Estimates, from a fitted model

# ML-estimated volume per atom [Å³/atom]; ML-estimated shear modulus [GPa]; ML-estimated thermal conductivity [W/m·K]; ML-estimated highest zone-centre phonon frequency [cm-1]
Rb₂NaSc₀.₉₇Mn₀.₀₃F₆ (No. 225): 16.0, 25.5, 1.75, 510
CsAl₃Zn₄O₉: 13.2, 45.9, 3.99, 820
Eu3NdRu2O9: 13.0, 63, 3.53, 650
ZrI₂C₃NO₆F: 19.8, 9.7, 1.70, 2400
SrDyH₃SeO₇: 11.8, 27.6, 1.18, 2200
Ge₂Ru₃ (No. 62): 14.1, 82, 5.2, 310
EuAgMo₂O₈: 14.1, 30.8, 2.16, 900
KMnGa₂V₃H₄O₁₄: 11.4, 34.1, 2.05, 1800